Crystal & Space group & System & Method & Remark & Result \\
\hline
K2Hf2Se5 & Cmc21 & (010) surface, from the bulk band edges & ML-hybrid DFT (HSE06) & - & ionization potential (IP) 4.21 eV \\
(SiO2)0.969(Bi2O3)0.031 glass & - & - & ML-r2SCAN with HSE06's shift & a learned potential made the glass; this method failed a lab check & predicted E_Tauc 5.96 eV \\
strontium beryllium gallium oxide (Sr9BeGa6O19) & P-3m1 & at T = 300 K & ML-DFT (r2SCAN) & - & κ_lat without phonon-isotope scattering 1.63 W/m·K \\
TaFe4Co & F-43m & - & ML-DFT (r2SCAN) & - & plasma energy ħω_p 3.10 eV \\